Estimated by a model fitted to DFT

Fm-3m Cu(111) on P6222 NbGe2(0001)
functional: surrogate r²SCAN+rVV10
work of separation: 3.25 J/m²

tetragonal Hf3Te2 (001)/orthorhombic ScAlN2 (010) [wurtzite (10-10)] interface
functional: surrogate r²SCAN+rVV10
remark: this method failed a lab check: work of separation
work of separation: 0.67 J/m²

Fm-3m Pd(100) on P42/mnm MgF2(101)
functional: surrogate r²SCAN+rVV10
remark: this method failed a lab check: work of separation
work of separation: 0.59 J/m²

tetragonal Ti5Te4 (100)/cubic scandium trialuminide (111) interface
functional: surrogate r²SCAN+rVV10
work of separation: 0.81 J/m²

tantalum (110)–calcium oxide (110) (rock salt type) interface
functional: surrogate r²SCAN+rVV10
remark: this method failed a lab check: a work of adhesion's change between two substrates
work of separation: 1.94 J/m²

orthorhombic Zr2Se (010)/tetragonal barium hydride iodide (001) interface
functional: surrogate r²SCAN+rVV10
remark: this method failed a lab check: work of separation
work of separation: 0.51 J/m²

orthorhombic BaPd (111)/rhombohedral AgScO2 (01-12) interface
functional: surrogate r²SCAN+rVV10
remark: this method failed a lab check: work of separation
work of separation: 1.22 J/m²

cubic Ni3Ge (100)/cubic zirconia (110) interface
functional: surrogate r²SCAN+rVV10
remark: this method failed a lab check: work of separation
work of separation: 1.94 J/m²

titanium disilicide (111) (Fddd)/rhombohedral nickel(II) sulfide (02-21) interface
functional: surrogate r²SCAN+rVV10
work of separation: 2.1 J/m²

cobalt aluminide (110)–tungsten disilicide (110) (molybdenum disilicide type) interface
functional: surrogate r²SCAN+rVV10
remark: this method has passed no lab check, and failed one on pairs that react
work of separation: 4.11 J/m²

Pm-3m HfRu(110) on Pnma LaInO3(100)
functional: surrogate r²SCAN+rVV10
remark: this method failed a lab check: work of separation
work of separation: 3.29 J/m²

I-43d Y2C3(100) on P-4m2 Ga2AsP(001) [zincblende (100)]
functional: surrogate r²SCAN+rVV10
remark: this method failed a lab check: work of separation
work of separation: 1.94 J/m²

orthorhombic strontium hydride (100)/rhombohedral indium monoselenide (0001) interface
functional: surrogate r²SCAN+rVV10
work of separation: 0.37 J/m²

hexagonal molybdenum ditelluride (0001)/monoclinic HZO (001) [ferroelectric hafnia (100)] interface
functional: surrogate r²SCAN+rVV10
work of separation: 0.37 J/m²

CrSi2-type tantalum digermanide (10-10)/hexagonal PtSn (10-10) interface
functional: surrogate r²SCAN+rVV10
work of separation: 2.34 J/m²

rhombohedral B13C2 (01-12)/monoclinic zirconium tritelluride (001) interface
functional: surrogate r²SCAN+rVV10
work of separation: 1.14 J/m²